Approximate values from a learned model.

With ML-HSE06 + spin-orbit coupling, we obtain for Ga4K9Ge3Te11Se2 (No. 2) a CBM effective mass of 1.42 m_0.